Estimates, from a fitted model

For each compound: ML-estimated in-plane lattice constant [Å]; ML-estimated Debye temperature θ_D [kelvin]; ML-estimated thermal conductivity [W m⁻¹ K⁻¹]; ML-estimated enthalpy of formation ΔH_f [eV/atom]; ML-estimated incompressibility [GPa]
I41/a Ca2LaAsW2S12 | 8.33 235 1.2 -1.1 44.2
NdPSe4 (#142) | 11.35 207 1.2 -1.0 37.7
Sr2HN (#166) | 5.278 322 2.8 -0.74 48.3
Pa-3 HfAs2O7 | 7.92 395 6.0 -2.2 80
P4/nbm Ce2AuPt12 | 5.958 243 17 -0.54 202
lithium terbium germanide (Li3TbGe2) (#164) | 4.615 356 4.6 -0.60 52
Ni-Cr-Al compound NiCr2Al (#119) | 4.570 476 16 -0.23 144
zinc copper fluoride (ZnCu2F6) (#136) | 5.156 375 2.9 -2.1 76
potassium chromium chloride (KCrCl3) (#194) | 7.51 206 0.9 -1.8 18.8
europium manganese germanide (EuMnGe) (#129) | 4.227 253 3.0 -0.57 49.0
R-3m SrLi2Mg2Ge2 | 4.450 368 2.0 -0.48 43.7
Mo4CuAsB2 (#140) | 6.054 429 17 -0.30 239
Zn(SbS3)2 (#162) | 5.869 236 1.7 -0.35 33.6
strontium tantalum sulfide (Sr5Ta4S15) (#164) | 5.755 239 0.8 -1.7 54
F-43m Fe2CoAl | 5.690 466 24 -0.25 172
P63 LiV3Se2O12 | 7.36 375 1.7 -1.9 51
Mn-Al-Ni compound Mn0.38Al0.62Ni3 (#221) | 3.604 463 29 -0.33 179
Li-Dy-Bi compound Li3DyBi2 (#164) | 4.603 231 2.2 -0.75 42.6
CsCa0.98Tm0.02Cl0.6Br2.4 (#221) | 5.685 169 0.80 -2.4 20.1
La-Y-Cu compound La0.55Y0.45Cu2 (#191) | 4.504 207 22 -0.23 70
P-3m1 Na2BaCu(PO4)2 | 6.67 389 2.4 -2.5 60
Yb2As7Rh12 (#174) | 8.26 281 4.3 -0.70 176
terbium iron antimonide (TbFeSb) (#216) | 6.019 264 4.2 -0.71 81
I4/mmm Sr2HfS2Se2 | 4.797 248 1.2 -2.1 62